Rh<sub>2</sub>Zn<sub>3</sub> [C2/m] / ML-DFT-HSE06 / estimated energy band gap: 0.00 eV
RbAg2Br2Cl [P21/m] / ML-DFT-HSE06 / estimated energy band gap: 3.13 eV
AgRb4OBr [#107] / ML-DFT-HSE06 / estimated energy band gap: 1.39 eV
FeGa<sub>2</sub>IrO<sub>8</sub> [C2/m] / ML-DFT-HSE06 / estimated energy band gap: 0.74 eV
BiZnF5 [P21/c] / ML-DFT-HSE06 / estimated energy band gap: 6.03 eV
Mg<sub>2</sub>WO<sub>3</sub> [P31m] / ML-DFT-HSE06 / estimated energy band gap: 1.10 eV
Dy<sub>2</sub>Mo<sub>2</sub>O<sub>7</sub> [I4<sub>1</sub>/a] / ML-DFT-HSE06 (remark: 4f levels left out) / estimated energy band gap: 1.01 eV
Sr<sub>2</sub>MgBi<sub>2</sub> [Cmc2<sub>1</sub>] / ML-HSEsol / estimated energy band gap: 0.89 eV
Rb3CeTm2Te6 [C2/m] / ML-DFT-HSE06 (remark: 4f levels left out) / estimated energy band gap: 2.60 eV
Hg<sub>3</sub>GeO<sub>2</sub>F<sub>6</sub> [P-3m1] / ML-DFT-HSE06 / estimated energy band gap: 3.54 eV
VAsSe [P4/nmm] / ML-DFT-HSE06 / estimated energy band gap: 0.00 eV
Rb<sub>2</sub>PtP<sub>2</sub>S<sub>6</sub> [F-43m] / ML-DD-r2SCANH with spin-orbit coupling / estimated energy band gap: 3.05 eV
Cs<sub>4</sub>K<sub>2</sub>Eu<sub>2</sub>Cl<sub>9</sub>F<sub>3</sub> [P-4] / ML-DFT-HSE06 / estimated energy band gap: 2.50 eV
RbLiPbCl<sub>6</sub> [P312] / ML-DFT-HSE06 / estimated energy band gap: 2.96 eV
K2Na2AlBiCl6 [Immm] / ML-DFT-HSE06 / estimated energy band gap: 1.59 eV
Ba<sub>5</sub>Co<sub>5</sub>O<sub>13</sub>F [P4<sub>2</sub>/m] / ML-DFT-HSE06 / estimated energy band gap: 1.72 eV